Estimated by a model fitted to DFT

Compound & Space group & System & Functional & Remark & Result \\
\hline
BN & F-43m, no. 216 & cobalt interstitial paired with tin substituting for boron & surrogate HSE & shallow levels aren't counted & (+3/+2) level relative to the valence band maximum 1.03 eV \\
ordered Hf₀.₅Zr₀.₅O₂ & Pc, no. 7 & cobalt interstitial paired with silicon substituting for zirconium, chemically ordered alloy & surrogate HSE & shallow levels aren't counted & (+1/0) level relative to the valence band maximum 4.14 eV \\
monoclinic HfO₂ & - & niobium substituting for hafnium paired with iron substituting for hafnium & estimated HSE & shallow levels aren't counted & (−1/−2) level relative to the valence band maximum 4.29 eV \\
zinc-blende Si₀.₅Ge₀.₅ & F-43m, no. 216 & sulfur substituting for silicon paired with gallium substituting for silicon, chemically ordered alloy & ML-estimated HSE & shallow levels aren't counted & (+1/0) level relative to the valence band maximum 0.73 eV \\
wurtzite AlN & - & potassium substituting for aluminum paired with iron substituting for aluminum & ML-estimated HSE & shallow levels aren't counted & (0/−1) level relative to the valence band maximum 1.57 eV \\
β-Si₃N₄ & - & zirconium substituting for silicon paired with carbon substituting for silicon & surrogate HSE & shallow levels aren't counted & (0/−1) level relative to the valence band maximum 3.55 eV \\
alpha-quartz SiO₂ & P3₂21, no. 154 & tin substituting for silicon paired with beryllium substituting for silicon & ML-estimated HSE & shallow levels aren't counted & (−1/−2) level relative to the valence band maximum 3.13 eV \\
ZB InP & - & sodium substituting for indium paired with hafnium substituting for indium & ML-predicted HSE & shallow levels aren't counted & (0/−1) level relative to the valence band maximum 0.12 eV \\
anatase TiO₂ & - & potassium interstitial paired with sulfur substituting for oxygen & ML-predicted HSE & shallow levels aren't counted & (+8/+7) level relative to the valence band maximum 0.52 eV \\
Si-I & - & manganese interstitial paired with nitrogen at a substitutional site & ML-estimated HSE & shallow levels aren't counted & (+1/0) level relative to the valence band maximum 0.54 eV \\
wurtzite GaN & - & gallium self-interstitial paired with copper substituting for gallium & ML-estimated HSE & shallow levels aren't counted & (+2/+1) level relative to the valence band maximum 0.06 eV \\
HfSiO4 & I41/amd & Ba on Hf's site next to Sr on Hf's site & estimated HSE & shallow levels aren't counted & (+1/0) level relative to the valence band maximum 0.39 eV \\
MgO & Fm-3m & Li on Mg's site next to N on O's site & ML-predicted HSE & shallow levels aren't counted & (+3/+2) level relative to the valence band maximum 0.55 eV \\
zinc-blende GaAs & - & tungsten substituting for gallium paired with cadmium substituting for gallium & ML-estimated HSE & shallow levels aren't counted & (0/−1) level relative to the valence band maximum 1.27 eV \\
4H-SiC & P6₃mc, no. 186 & sulfur substituting for carbon paired with sulfur substituting for carbon & ML-predicted HSE & shallow levels aren't counted & (+1/0) level relative to the valence band maximum 2.82 eV \\
rhombohedral LaAlO3 & R-3c & Ag on La's site next to a vacancy of O & estimated HSE & shallow levels aren't counted & (−1/−2) level relative to the valence band maximum 4.09 eV \\
zircon (ZrSiO₄) & - & iodine substituting for oxygen paired with carbon substituting for silicon & ML-HSE & shallow levels aren't counted & (+3/+2) level relative to the valence band maximum 0.71 eV \\
cubic Sc₂O₃ & Ia-3, no. 206 & hydrogen interstitial paired with zirconium substituting for scandium & ML-HSE & shallow levels aren't counted & (0/−2) level relative to the valence band maximum 5.5 eV \\
m-ZrO₂ & - & oxygen self-interstitial paired with a beryllium interstitial & estimated HSE & shallow levels aren't counted & (+2/0) level relative to the valence band maximum 1.82 eV \\
α-Al₂O₃ & R-3c, no. 167 & oxygen self-interstitial paired with beryllium substituting for aluminum & ML-HSE & shallow levels aren't counted & (+1/0) level relative to the valence band maximum 1.16 eV \\
monoclinic Ga₂O₃ & - & molybdenum substituting for gallium paired with aluminum substituting for gallium & ML-predicted HSE & shallow levels aren't counted & (+1/0) level relative to the valence band maximum 3.13 eV \\
alpha-Ge & - & potassium interstitial paired with a monovacancy & ML-estimated HSE & shallow levels aren't counted & (−2/−3) level relative to the valence band maximum 0.5 eV \\
rutile GeO₂ & P4₂/mnm, no. 136 & nitrogen interstitial paired with molybdenum substituting for germanium & ML-predicted HSE & shallow levels aren't counted & (+2/+1) level relative to the valence band maximum 1.25 eV \\
bixbyite Y₂O₃ & - & beryllium interstitial paired with gallium substituting for yttrium & surrogate HSE & shallow levels aren't counted & (0/−2) level relative to the valence band maximum 5.16 eV \\
zinc-blende ZnS & - & missing zinc atom paired with titanium substituting for zinc & surrogate HSE & shallow levels aren't counted & (+2/0) level relative to the valence band maximum 0.21 eV \\
InGaZnO₄ & P2/m, no. 10 & strontium substituting for indium paired with selenium substituting for oxygen, chemically ordered alloy & surrogate HSE & shallow levels aren't counted & (+4/+3) level relative to the valence band maximum 0.09 eV \\
2H-MoS2 & P63/mmc & Sr on Mo's site next to W on Mo's site & ML-predicted HSE & shallow levels aren't counted & (0/−1) level relative to the valence band maximum 0.33 eV \\
C & Fd-3m & Re on C's site next to interstitial Cl & ML-predicted HSE & shallow levels aren't counted & (+3/+2) level relative to the valence band maximum 0.58 eV \\